# Approximate values from a learned model for possibly hypothetical materials

## BiPS4 (P21/c)
ML-r2SCAN results
r2SCAN high-frequency relative permittivity: 6.7

## Sc3Zr6C8 (P-31m)
ML-r2SCAN results
modulus of rigidity: 125 GPa